Approximate values from a learned model for materials that may not exist (not calculations):

At the ML-r²SCAN+rVV10 level, CsRb3S2 (Pnma) shows an electron effective mass of 0.34 m_e.

At the ML-DFT-r2SCAN level, the (11-2) surface of ZnTeSeO5 (C2/m) shows an ionisation energy of 6.66 eV.

According to ML-r²SCAN+rVV10, C19H14NP (P-1) has a shear modulus G of 4.78 GPa.

According to ML-RPBE, a (111) slab of gold (Au) (Fm-3m) has a RPBE adsorption energy of CH3 of 1.33 eV.